Machine-learning estimates, not calculations

tetragonal Ti5Se4 (110)/TiAl3-type NbGa3 (001) stack | estimated r2SCAN+rVV10 | ideal work of separation (W_sep) 1.47 J m-2
cubic YPt3 (100)/cubic LaPd3 (110) stack | estimated r2SCAN+rVV10 | ideal work of separation (W_sep) 3.51 J m-2
rhombohedral trinickel diselenide (10-11)/tetragonal Zr3Te (100) stack | estimated r2SCAN+rVV10 | ideal work of separation (W_sep) 2.43 J m-2
hexagonal yttrium diboride (11-20)/body-centered cubic tungsten (100) stack | estimated r2SCAN+rVV10 | ideal work of separation (W_sep) 4.46 J m-2
I4/mcm V5Si3(101) on P-31m SrSb2O6(11-20) | estimated r2SCAN+rVV10 (remark: this method failed a lab check: work of separation) | ideal work of separation (W_sep) 3.39 J m-2
cubic LaRh2 (110)/tetragonal VNi3 (001) stack | estimated r2SCAN+rVV10 | ideal work of separation (W_sep) 4.2 J m-2
Cmcm BaPd(010) on P21/m NbSe3(10-1) | estimated r2SCAN+rVV10 | ideal work of separation (W_sep) 1.12 J m-2
CrSi2-type niobium digermanide (10-10)/cubic cesium auride (110) stack | estimated r2SCAN+rVV10 (remark: this method failed a lab check: work of separation) | ideal work of separation (W_sep) 1.01 J m-2